# Values estimated by a neural network for known or invented materials

Calculations on titanium ruthenium carbide (Ti6Ru21C25) (space group R-3m) with ML-GGA-PBEsol yield a bulk modulus of 333 GPa.
Calculations on SrInAg2Po3Pd (space group Pmn21) with ML-r²SCAN (remark: without LO-TO splitting) yield a highest Γ-point phonon frequency of 172 cm^-1.